Approximate values from a learned model for real and hypothetical materials (not calculations):

Compound, Space group, Functional, Estimated bandgap [eV]
W₃MoSe₂S₆, "P6̄m2, hexagonal", ML-DFT-HSE06, 1.17
Li₄Cd₂SeO₃, "Amm2, orthorhombic", ML-DFT-HSE06, 2.33
CaMnAsF, "P4/nmm, tetragonal", ML-GW (G₀W₀@r²SCAN), 1.70
In₂Ir₂O₇(OH), "P1, triclinic", ML-DFT-HSE06, 0.67
K₂₀In₅CuSb₄Se₁₂, "Cc, monoclinic", ML-HSEsol, 1.79
K₃Fe₂Br₉, "P6₃/mmc, hexagonal", ML-DFT-HSE06, 2.31
Na20Li7HgCl29, Pnma, ML-PBE0, 5.01
Rb₂MgZn₂S₄, "C2/m, monoclinic", ML-DFT-HSE06, 3.50
HgSn7(SeCN)8F8, Cm, ML-evGW0, 3.62
AlCd10Se8S3, Pm, ML-DFT-HSE06, 0.21
La₂PtBa₆, "C2/m, monoclinic", ML-DFT-HSE06, 0.00
Ni2TeO6, P42/mnm, ML-DFT-HSE06, 0.16
Na₁₆In₄GeTe₁₂, "I23, cubic", ML-DFT-HSE06, 1.83
Au3VCl4, P-43m, ML-HSE06 with spin-orbit coupling, 1.16
Si2PbBi2, P-3m1, ML-HSE06 with spin-orbit coupling, 0.00
Sr₆FeAs₅, "P6₃/mcm, hexagonal", ML-DFT-HSE06, 1.04